Machine-learning estimates, not calculations

According to ML-estimated HSE06, a scandium–oxygen defect pair (Sc_Si–O_C) in 4H-SiC (remark: shallow levels aren't counted) has a transition level below conduction band (+1/0) of 0.62 eV.